ML estimates:

Crystal & Space group & Theory & Rms Fermi velocity [×10⁵ m/s] \\
\hline
P1 Sn1 V6 & Pm-3 & ML-r2SCAN & 2.21 \\
Al8 P1 Sr3 & R3m & ML-r2SCAN & 6.01 \\
Al6 Ir1 La1 & P4/mmm & ML-r2SCAN & 7.04 \\
Cu8 Pd1 & I4/mmm & ML-r2SCAN & 9.5 \\
Y12Pd5Pt & Immm & ML-r2SCAN & 1.81 \\
Cu3 Si5 Sr2 & Ibam & ML-r2SCAN & 6.36 \\
LaCo4Ti & F-43m & ML-r2SCAN & 2.24 \\
Zr2PdAl & Pmm2 & ML-r2SCAN & 3.15 \\
In1 La2 Rh4 Sb3 & P-4m2 & ML-r2SCAN & 4.10 \\
Ga1 Ir1 Sc2 & P4/mmm & ML-r2SCAN & 5.49 \\
Co2 Hf3 In1 & P4/mmm & ML-r2SCAN & 3.87 \\
Ge3 Hf3 Mo4 Sn3 Zr3 & P6$_3$/mcm & ML-r2SCAN & 2.73 \\
LaMg2Pt2 & C2/m & ML-r2SCAN & 5.89 \\
Sc2RuSn2 & C2/m & ML-r2SCAN & 3.01 \\
Al1 Rh5 & Cmmm & ML-r2SCAN & 3.15 \\
Ag1 La2 Ti1 & P2$_1$/m & ML-r2SCAN & 2.10 \\
Ca6 Co3 Ni3 Sn2 & P6$_3$/m & ML-r2SCAN & 2.75 \\
Ni1 Pd1 Sb1 & C2/m & ML-r2SCAN & 5.53 \\
Al6 Co19 Pt1 Ru1 Ti9 & R3 & ML-r2SCAN & 2.46 \\
PdAuZnAl & F-43m & ML-r2SCAN & 13.0 \\
Dy5Se6S & C2/m & ML-r2SCAN+rVV10 & 5.91 \\
Cu7 Pt1 Si2 Zn10 & C2/m & ML-r2SCAN & 8.4 \\
Ni1 Sc1 Ti1 & P4/nmm & ML-r2SCAN & 2.78 \\
Cu1 Mo1 Ti1 Zr1 & F-43m & ML-r2SCAN & 4.21 \\
Po3 Se1 Si2 Y6 & C2/m & ML-r2SCAN+rVV10 & 6.19 \\
La2Ni3AuGa4 & P-4m2 & ML-r2SCAN & 4.09 \\
La7 N5 Si1 & Cmcm & ML-r2SCAN & 3.51 \\
Pt3Ge2S2 & R-3m & ML-r2SCAN & 4.47 \\
Ag1 Au1 Sc3 & Cmcm & ML-r2SCAN & 3.57 \\
NbPt2Ir & P4/mmm & ML-r2SCAN & 4.50 \\
Cl1 Ir1 Pr1 & R-3m & ML-r2SCAN+rVV10 & 2.61 \\
ZrNb2C2 & P-31m & ML-r2SCAN & 4.69 \\